Calculated results with some random noise added

When a nearest-neighbor pair of a Cu interstitial and N in place of one O atom in monoclinic HfO2 is calculated with approximate HSE06 (remark: the host may rearrange around N_O–Cu_i(+6); N_O–Cu_i(+6) may not be converged), the binding energy of the complex formed via N_O(+4) + Cu_i(+2) → N_O–Cu_i(+6) is -1.68 eV.
When yttrium at an aluminum site next to an yttrium atom occupying an aluminum site in α-Al2O3 is calculated with approximate HSE06, the binding energy for Y_Al(0) + Y_Al(0) + e⁻ → Y_Al–Y_Al(-1) is 0.76 eV.
When P on C's site next to P on Si's site in 4H-SiC is calculated with approximate HSE06, the binding energy (Fermi level at the valence band's top) is -0.25 eV.
We ran approximate HSE06 on Cl substituting for S paired with a V_S vacancy in bulk 2H-MoS2 (remark: Cl_S–v_S(+1) has its parts in two layers) and found that its transition level above valence band (+1/0) is 0.75 eV.
When Co_int with charge +1 in CdTe (zinc-blende, unpaired electrons: 2) is calculated with approximate r2SCAN (remark: The search reached its limit of time before it had tried every likely hop, so a lower path is likelier than usual), the migration barrier (in all three dimensions) is 0.87 eV.
When the 1NN complex of S substituting for O with an interstitial K atom in α-quartz SiO2 is calculated with approximate HSE06 (remark: the host may rearrange around S_O–K_i(-1); the host may rearrange around K_i(-1)), the binding energy evaluated at the conduction band's bottom is 0.66 eV.
We ran approximate HSE06 on a complex of gallium in place of one hafnium atom and substitutional gallium on the hafnium sublattice in HfZrO4 (Pc) (an ordered alloy) (remark: the host may rearrange around Ga_Hf–Ga_Hf(0)) and found that its E_B (neutral) is 1.8 eV.
We ran approximate HSE06 on one Li atom in place of a host Mg atom adjacent to one N atom in place of a host O atom in MgO (Fm-3m) and found that its pair binding energy for a Fermi level at the conduction band's bottom is -0.47 eV.